# Approximate values from a learned model for known or invented materials (not calculations)

ML-r2SCAN+D3 gives melt-quenched amorphous Si₁₄As₃₄Se₅₂ (at.%) (remark: a learned potential made the glass) a formation energy per atom of -0.15 eV atom⁻¹.
ML-r2SCAN+D3 gives melt-quenched amorphous Ge₃₄Si₈As₁₃Te₃₆Se₉ (at.%) (remark: a learned potential made the glass) a formation energy per atom of 0.03 eV atom⁻¹.
ML-r2SCAN+D3 predicts that melt-quenched amorphous Ge₂₀Te₂₅Se₅₅ (at.%) (remark: a learned potential made the glass) has a formation energy per atom of -0.07 eV atom⁻¹.
ML-r2SCAN+D3 gives melt-quenched amorphous Ge₂₈Sb₁₃S₅₉ (at.%) (remark: a learned potential made the glass) a formation energy per atom of -0.24 eV atom⁻¹.
ML-r2SCAN+D3 gives amorphous Se20Si8Te49As23 (remark: a learned potential made the glass) a formation energy per atom of 0.02 eV atom⁻¹.
ML-r2SCAN+D3 predicts that melt-quenched amorphous Ga₁₅Si₁₆As₃₆Te₂₄Se₉ (at.%) (remark: a learned potential made the glass) has a formation energy per atom of -0.09 eV atom⁻¹.
ML-r2SCAN+D3 gives amorphous Ge14Ga17S69 (remark: a learned potential made the glass) a formation energy per atom of -0.36 eV atom⁻¹.
ML-r2SCAN+D3 predicts that amorphous As6Si8S80Te6 (remark: a learned potential made the glass) has a formation energy per atom of -0.10 eV atom⁻¹.